Estimated by a model fitted to DFT

Crystal	Theory	Remark	Result
cubic VH₂(111)/wurtz-stannite Cu₂MgSiS₄(110) interface	surrogate r²SCAN+rVV10	this method failed a lab check: work of separation	ideal work of separation (W_sep) 0.4 J/m^2
P-3m1 Sb2Te(0001) on Cmce Ga(100)	surrogate r²SCAN+rVV10	-	ideal work of separation (W_sep) 0.7 J/m^2
hexagonal TaSi₂(0001)/rhombohedral La₄Ti₃O₁₂(0001) interface	surrogate r²SCAN+rVV10	this method failed a lab check: work of separation	ideal work of separation (W_sep) 1.3 J/m^2
orthorhombic YGe₃(010)/rhombohedral YOF(0001) interface	surrogate r²SCAN+rVV10	this method failed a lab check: work of separation	ideal work of separation (W_sep) 0.9 J/m^2
Hf(0001)–V-ended V₃Si(001) interface	surrogate r²SCAN+rVV10	this method has passed no lab check, and failed one on pairs that react	separation work 3.9 J/m^2
cubic VN(100)/tetragonal Ti₄O₅(101) interface	surrogate r²SCAN+rVV10	-	ideal work of separation (W_sep) 2.9 J/m^2
Fm-3m Ni(100) on P63/mcm Hf5Si3(10-10)	surrogate r²SCAN+rVV10	-	ideal work of separation (W_sep) 4.9 J/m^2
tetragonal FePt(101)/orthorhombic YGe(111) interface	surrogate r²SCAN+rVV10	-	ideal work of separation (W_sep) 2.8 J/m^2
TaN(101̄1) (P6̄m2)/tetragonal SnO(001) interface	surrogate r²SCAN+rVV10	this method failed a lab check: work of separation	ideal work of separation (W_sep) 1.8 J/m^2
half-Heusler NdPdBi(110)/cubic PbTe(110) interface	surrogate r²SCAN+rVV10	-	ideal work of separation (W_sep) 1.4 J/m^2
CsCl-type YbIn(100)/orthorhombic MoO₃(100) interface	surrogate r²SCAN+rVV10	this method failed a lab check: work of separation	ideal work of separation (W_sep) 4 J/m^2
hcp Er(0001)/rhombohedral NaScO₂(0001) interface	surrogate r²SCAN+rVV10	this method failed a lab check: work of separation	ideal work of separation (W_sep) 1 J/m^2